Within ML-r2SCAN, chalcopyrite SnBeN2 is found to have a largest shear component of the piezoelectric strain tensor of 2.7 pC/N.

Within ML-r2SCAN, Ag2Y2OTe3 (Cm, #8) is found to have a largest shear component of the piezoelectric strain tensor of 15 pC/N.

Tc2Sc2S7 (Pm, #6) was studied in ML-r2SCAN+rVV10 and r2SCAN, where its largest shear component of the piezoelectric strain tensor equals 8 pC/N.

AlBi3O6 (Cmc2_1, #36) was studied in ML-r2SCAN, where its largest shear component of the piezoelectric strain tensor equals 59 pC/N.

Within ML-r2SCAN+U and HSE06, NbFe3Sr3Si2Se14 (P321, #150) is found to have a largest shear component of the piezoelectric strain tensor of 25 pC/N.

Ta2HfCaO8 (I-4m2, #119) was studied in ML-r2SCAN, where its largest shear component of the piezoelectric strain tensor equals 2.7 pC/N.

SnAl2La2S8 (Cmc2_1, #36) was studied in ML-r2SCAN, where its largest shear component of the piezoelectric strain tensor equals 16 pC/N.

Within ML-r2SCAN+rVV10 and r2SCAN, BeCd3Te4 (I-42m, #121) is found to have a largest shear component of the piezoelectric strain tensor of 3.0 pC/N.

Within ML-r2SCAN+rVV10 and r2SCAN, TaAg3Po4 (P-43m, #215) is found to have a largest shear component of the piezoelectric strain tensor of 14 pC/N.

Within ML-r2SCAN+rVV10 and r2SCAN, bismuth telluroiodide (P6_3mc, #186) is found to have a largest shear component of the piezoelectric strain tensor of 13 pC/N.

Within ML-r2SCAN, ZnTeAsBi (I212121) is found to have a largest shear component of the piezoelectric strain tensor of 7 pC/N.

Sr2LaAlS5 (Cmc21) was studied in ML-r2SCAN+rVV10 and r2SCAN, where its largest shear component of the piezoelectric strain tensor equals 10 pC/N.